| compound | symmetry | case | theory | remark | result |
|---|---|---|---|---|---|
| Sn4BaO9 | Pmmn | - | ML-r²SCAN | - | orientation-averaged linear expansion coefficient α(300 K) 5.3 ×10⁻⁶ K⁻¹ |
| body-centered cubic Mo | - | dilute-limit Mn incorporation | ML-r²SCAN | - | solution enthalpy referenced to the pure solute element 0.24 eV |
| Fe2Ni6O9(2-1-11) | P-31m | from the bulk band edges | ML-HSE | - | ionization potential 6.02 eV |
| Mo4ZrY(111) | F-43m | - | ML-r²SCAN | - | electron work function 2.82 eV |
| Co-terminated CoSi(111) covered by V(110) | - | - | ML-r2SCAN+rVV10 | this method failed a lab check | work of separation (WoS) 4.77 J/m² |
| BP(110) covered by Mo(110) | - | - | ML-r2SCAN+rVV10 with HSE06 band edges | - | Φ_Bn 1.27 eV |
| C3H6ON2 | I41/a | (101) surface | ML-RPBE | - | ΔE_H2O* (RPBE) -0.29 eV |
| NbY2GdC3(001) | C2/m | - | ML-r²SCAN | - | surface formation energy 1.20 J/m² |